Estimated by a model fitted to DFT

P4/mmm CoPt(101) deposited on R3m InSe(0001) by ML-r2SCAN+rVV10 (remark: this method failed a lab check: work of separation) → ideal work of separation 0.74 J m-2
Cmce Bi2TeO6(010) deposited on P4/nmm BiOF(001) by ML-r2SCAN+rVV10 → ideal work of separation 1.06 J m-2
Fm-3m LaSe(100) on P63/mmc TiSe(10-10) by ML-r2SCAN+rVV10 → ideal work of separation 0.94 J m-2
Pnma Cr3C(001) on Fmmm Rb2P3(111) by ML-r2SCAN+rVV10 (remark: this method failed a lab check: work of separation) → ideal work of separation 1.94 J m-2
Pm-3m HfIr3(100) deposited on P4/mmm TiAlN2(001) [rock salt (100)] by ML-r2SCAN+rVV10 → ideal work of separation 3.98 J m-2
Imma NiFe2O4(100) [spinel (110)] deposited on I4mm BaSrTi2O6(100) [perovskite (110)] by ML-r2SCAN+rVV10 → ideal work of separation 2.59 J m-2
P6/mmm SrAg5(0001) deposited on Ccce AuSn4(001) by ML-r2SCAN+rVV10 → ideal work of separation 1.42 J m-2
Im-3m W(110) on F-43m GaAs(100) by ML-r2SCAN+rVV10 (remark: this method failed a lab check: work of separation) → ideal work of separation 3.21 J m-2
R3m MoS2(0001) deposited on P63/mmc K3Bi(0001) by ML-r2SCAN+rVV10 → ideal work of separation 0.43 J m-2
P63/mmc Zr2N2S(0001) deposited on Fm-3m Cs2GeF6(111) by ML-r2SCAN+rVV10 → ideal work of separation 0.31 J m-2
I4/mmm SnF4(001) on P63/mmc CuScO2(11-22) by ML-r2SCAN+rVV10 → ideal work of separation 1.25 J m-2
Pm-3m PrMg(100) deposited on P-3m1 MgO2H2(0001) by ML-r2SCAN+rVV10 (remark: this method failed a lab check: work of separation) → ideal work of separation 0.72 J m-2